Properties predicted by machine learning.

| Compound | Functional | Shortest nearest-neighbor distance across the interface [Å] |
|---|---|---|
| Ir2P(110) deposited on BiOI(001) | ML-r2SCAN+rVV10 | 2.87 |
| cubic LaAlO3(100) deposited on Y2C(0001) | ML-r2SCAN+rVV10 | 2.32 |
| Pnma Ca2Si(001) on I4/mcm SrS2(001) | ML-r2SCAN+rVV10 | 2.49 |
| BaGeF6(01-12) deposited on Pd(111) | ML-r2SCAN+rVV10 | 2.42 |
| Fm-3m CdO(100) on Fm-3m CaS(100) | ML-r2SCAN+rVV10 | 2.38 |
| RuO2(100) deposited on CaPtO3(011) | ML-r2SCAN+rVV10 | 1.95 |
| CdTe(111)B deposited on YTaO4(010) | ML-r2SCAN+rVV10 | 2.36 |
| P63/mmc Ti2AlN(0001) on P-3m1 SrZn2As2(0001) | ML-r2SCAN+rVV10 | 2.57 |
| P-3m1 SrMg2Sb2(10-11) on R-3m KErTe2(10-14) | ML-r2SCAN+rVV10 | 2.85 |
| As2O5(110) deposited on Ca3BN3(110) | ML-r2SCAN+rVV10 | 1.88 |
| Y2MoO6(100) deposited on cubic GeTe(110) | ML-r2SCAN+rVV10 | 1.90 |
| ZrTe(10-10) deposited on Te4O9(0001) | ML-r2SCAN+rVV10 | 3.26 |
| Fm-3m Cu(111) on P4/mmm K2PdCl4(001) | ML-r2SCAN+rVV10 | 3.11 |
| Mo5Si3(110) deposited on MgSe(100) | ML-r2SCAN+rVV10 | 2.64 |
| NaBr(100) deposited on YAlO3(100), lattice match 2 | ML-r2SCAN+rVV10 | 2.29 |
| P63/mmc AuSn(10-10) on Fd-3m Si(100) | ML-r2SCAN+rVV10 | 2.47 |